Estimates, from a fitted model

For each compound: ML-estimated optical dielectric constant; ML-estimated formation enthalpy [eV per atom]; ML-estimated bulk modulus [GPa]; ML-estimated hardness [GPa]; ML-estimated band gap [eV]
Ti3N4 (P63/m) is 13, -1.5, 235, 16.0, 0.97
I5 Pd2 Rb1 is 5.8, -0.61, 12.9, 0.92, 1.23
GdGe₀.₉Si₀.₁O₃ (Pnma) is 4.0, -2.9, 131, 8.0, 4.87
CsNdF4 is 2.3, -3.9, 44.3, 1.65, 9.78
Er1 H1 O4 Ti1 Zn1 is 4.4, -2.7, 116, 7.1, 2.16
Fe12 Mg2 O22 Sr2 is 4.8, -2.0, 151, 7.6, 1.98
RbSe3Br13 is 5.0, -0.43, 10.0, 0.56, 2.41
In3 P5 Tb2 is 11, -0.8, 71, 5.1, 1.20
Li4Be2RhF11 is 2.0, -3.0, 43.3, 3.63, 3.66
Ba1 Br2 O2 Sr2 is 3.4, -2.9, 45.9, 1.94, 4.79
As1 N3 Zn2 is 5.1, -0.20, 165, 11.3, 2.85
Ag2 I5 Sc1 is 5.0, -0.9, 16.6, 0.96, 2.33
Zr2P3HO12 is 2.8, -2.9, 72, 7.7, 5.99
Bi2 Mg1 Se4 is 15, -0.61, 44.6, 1.21, 0.59
Ag3 Cl2 F5 Pb2 is 3.5, -1.5, 41.4, 0.71, 3.58
Na4H5MnS8 is 3.8, -0.69, 18.8, 1.02, 2.24